Machine-learning estimates, not calculations

| Formula | Symmetry | System | Method | Result |
|---|---|---|---|---|
| GaN | P63mc | migration of interstitial O, wurtzite, charge -2 | ML-predicted HSE06 | diffusion barrier 1.46 eV |
| InP | F-43m | C migration by the interstitial mechanism, zinc-blende, charge -2 | surrogate r2SCAN | rate-limiting migration barrier 1.23 eV |
| HfO2 | Pca21 | Pd migration by the interstitial mechanism, polar orthorhombic, charge +1 | ML-r2SCAN | long-range migration barrier 1.58 eV |
| garnet Y3Al5O12 | - | interstitial Ta carrying total charge +1 | ML-predicted r2SCAN | rate-limiting migration barrier 1.23 eV |
| TiO2 | P42/mnm | migration of interstitial Hf, rutile, charge +2 | ML-estimated r2SCAN | long-range migration barrier 1.84 eV |
| Sc2O3 | - | Mo(i), q = +2, bixbyite | ML-predicted r2SCAN | migration energy 2.12 eV |
| ZnS | - | +4 state of interstitial Mo, zinc-blende | estimated r2SCAN | rate-limiting migration barrier 1.47 eV |
| zinc-blende GaAs | - | substitutional O on the As sublattice diffusing with a As vacancy carrying total charge -2 | ML-r2SCAN | activation energy for migration 2.84 eV |